Q: What does ML-r²SCAN give for intermetallic SrMgZnSn6 (space group P6_3/mmc)?
A: The states at the Fermi level is 0.428 per eV per atom.

Task: estimate the ML-r²SCAN result for chromium platinum silicide (CrPtSi6) (space group P4/mmm).
Answer: states at the Fermi level 0.224 per eV per atom

Task: estimate the ML-r²SCAN result for AgSi5Ge (space group F-43m).
Answer: states at the Fermi level 0.261 per eV per atom

Q: What does ML-r²SCAN give for barium nickel germanide (BaNiGe2) (space group Cmcm)?
A: The states at the Fermi level is 0.523 per eV per atom.

Q: What does ML-r²SCAN give for intermetallic ZrRhPdCu (space group Pmmm)?
A: The states at the Fermi level is 0.165 per eV per atom.

Q: What does ML-r²SCAN give for intermetallic Mg8PtIn2 (space group Immm)?
A: The states at the Fermi level is 0.311 per eV per atom.

Task: estimate the ML-r²SCAN result for lanthanum nickel carbide (space group Cc).
Answer: states at the Fermi level 0.445 per eV per atom

Task: estimate the ML-r²SCAN result for intermetallic Sc6Mn2Ga (space group Immm).
Answer: states at the Fermi level 0.86 per eV per atom